Estimates for ideal, clean interfaces

CsCl-type SmRh(110) grown on hexagonal NbAu2(10-11)
functional: surrogate r²SCAN+rVV10
work of separation: 3.11 J/m²

tetragonal CuInSe2(110) grown on cubic NaCl(110)
functional: surrogate r²SCAN+rVV10
work of separation: 0.57 J/m²

cubic MgS(100) grown on cuprite Cu2O(111)
functional: surrogate r²SCAN+rVV10
work of separation: 1.06 J/m²

tetragonal MgH2(100) grown on orthorhombic GdAlO3(001)
functional: surrogate r²SCAN+rVV10
work of separation: 1.94 J/m²

hexagonal Re(0001) grown on orthorhombic InS(100)
functional: surrogate r²SCAN+rVV10
remark: this method failed a lab check: work of separation
work of separation: 1.79 J/m²

orthorhombic RbO(011) grown on c-BN(110)
functional: surrogate r²SCAN+rVV10
work of separation: 0.6 J/m²

Si-ended W5Si3(110) with an Al(111) overlayer
functional: surrogate r²SCAN+rVV10
remark: this method has passed no lab check, and failed one on pairs that react
work of separation: 2.13 J/m²

orthorhombic Sr3P4(010) grown on trigonal BaMg2P2(0001)
functional: surrogate r²SCAN+rVV10
work of separation: 0.71 J/m²